A machine-learned model estimated all of the following values to approximate the stated functional; they are not calculations or measurements. Some random noise has been added.

We report the ML-r2SCAN segregation energy (minimum dopant energy over interface sites minus its energy within the semiconductor) for the Co interstitial at the Ti2Pd/Ge(110) interface (remark: an idealized interface) as -3.0 eV.
System: the Zn_Si substitutional defect where ScGe meets Si(001) (remark: an idealized interface); functional: ML-r2SCAN; segregation energy (negative when the best interface site is more stable than a site inside the semiconductor): about -2.2 eV.
For the Cr interstitial at the interface of ScB12 on Si(001) (remark: an idealized interface), we find the ML-r2SCAN dopant segregation energy (best interface site relative to the semiconductor interior, negative if the interface is preferred) to be -2.53 eV.
For reference, the ML-r2SCAN segregation energy (best interface site versus semiconductor bulk, negative values favour pile-up) for Ti at an interstitial site at an interface site in the amorphous Zn0.7Zr0.3O1.3/Si(001) stack (remark: an idealized interface; a learned potential made the glass) is -1.82 eV.
The best-site segregation energy that ML-r2SCAN assigns to the Cu_i defect at the boundary between Si(110) and a film of Ti3Pt5 (remark: an idealized interface) is about -1.42 eV.
Q: What is the ML-r2SCAN minimum segregation energy (interface minus semiconductor interior, at the most favourable site) for As substituting for Si at an interface site in the LaTe/SiGe(001) stack (remark: an idealized interface)? A: about -1.0 eV.
